Surrogate-model predictions

a Zr2InN(10-10)/SnS2(0001) stack was studied in ML-predicted r2SCAN+rVV10 (remark: this method failed a lab check: work of separation), where its interfacial work of separation equals 1.6 J m-2.
Pm-3n Nb3Au(111) on I-4 Ni3P(110) was studied in ML-predicted r2SCAN+rVV10, where its interfacial work of separation equals 3.7 J m-2.
Within ML-predicted r2SCAN+rVV10, a Hf5Ge3(10-10)/Mo2B(001) stack is found to have an interfacial work of separation of 4.7 J m-2.
a FeAl6(001)/rhombohedral Ga2O3(10-11) stack was studied in ML-predicted r2SCAN+rVV10 (remark: this method failed a lab check: work of separation), where its interfacial work of separation equals 2.7 J m-2.
an AlB2(10-12)/FeSi(100) stack was studied in ML-predicted r2SCAN+rVV10 (remark: this method failed a lab check: work of separation), where its interfacial work of separation equals 3.6 J m-2.
Within ML-predicted r2SCAN+rVV10, a Ga(100)/GaP(111)A stack (remark: this method failed a lab check: work of separation) is found to have an interfacial work of separation of 1.3 J m-2.
Within ML-predicted r2SCAN+rVV10, a TaAs(001)/LiI(100) stack (remark: this method failed a lab check: work of separation) is found to have an interfacial work of separation of 0.8 J m-2.
I4/mcm TiSb2(112) on Fm-3m Mg2Sn(111) was studied in ML-predicted r2SCAN+rVV10 (remark: this method failed a lab check: work of separation), where its interfacial work of separation equals 0.9 J m-2.